Calculated results with some random noise added

- α-aluminum oxide (R-3c, rhombohedral), complex formed by an Al vacancy and a C dopant on an Al site (VAl–CAl): approximate HSE06 triple donor level (2+/3+) above Ev 0.02 eV
- trigonal silicon dioxide (P3221, trigonal), O-vacancy-assisted migration of O-site N, α-quartz, charge state -1: approximate r2SCAN (remark: At the highest saddle the closed shell isn't the lowest electronic state) migration energy (Em) parallel to [0 0 1] 4.89 eV
- baddeleyite (zirconium dioxide), complex formed by a F dopant on an O site and a Cl dopant on an O site (FO–ClO): approximate HSE06 binding energy Eb (neutral pair from neutral constituents, positive if bound) 0.53 eV
- HfO2 (Pca21), Mg on Hf's site next to a vacancy of O: approximate HSE06 acceptor level (-/0) above Ev 4.31 eV
- 4H-silicon carbide, complex formed by a C self-interstitial and a Mg dopant on a Si site (C_i–Mg_Si): approximate HSE06 (remark: Mg_Si–C_i(+2) can rearrange into a lower defect; Mg_Si–C_i can rearrange into a lower defect) double donor level (+/2+) above Ev 0.75 eV
- rhombohedral LAO (R-3c, rhombohedral), complex formed by a La vacancy and a Mg dopant on an Al site (VLa–MgAl): approximate HSE06 binding energy Eb (Mg_Al^- + V_La^2- -> (Mg_Al-V_La)^3-, positive if bound) -0.35 eV
- zinc-blende AlAs (F-43m), Be on Al's site next to Si on Al's site: approximate HSE06 binding energy Eb (Be_Al^- + Si_Al^+ -> (Be_Al-Si_Al)^0, positive if bound) 0.19 eV
- wurtzite gallium(III) nitride, complex formed by a N vacancy and an As dopant on a N site (VN–AsN): approximate HSE06 transition level (+/3+) below Ec 2.4 eV
- monoclinic HZO (Pc, monoclinic), complex formed by an Y dopant on a Hf site and a Sc dopant on a Hf site (YHf–ScHf), alloy in an ordered configuration: approximate HSE06 transition level (2-/0) below Ec 4.35 eV
- diamond cubic silicon (Fd-3m, cubic), complex formed by substitutional Zn and substitutional Bi (ZnSi–BiSi): approximate HSE06 binding energy Eb (EF at the CBM, positive if bound) 1.35 eV
- w-aluminum nitride, complex formed by an Y dopant on an Al site and a C dopant on a N site (YAl–CN): approximate HSE06 binding energy Eb (C_N^- + Y_Al^0 -> (C_N-Y_Al)^-, positive if bound) -0.2 eV
- cubic gallium(III) phosphide, complex formed by a Ga vacancy and a Mg dopant on a Ga site (VGa–MgGa): approximate HSE06 (remark: Mg_Ga–v_Ga can rearrange into a lower defect; v_Ga can rearrange into a lower defect) binding energy Eb (Mg_Ga^- + V_Ga^2- -> (Mg_Ga-V_Ga)^3-, positive if bound) -0.42 eV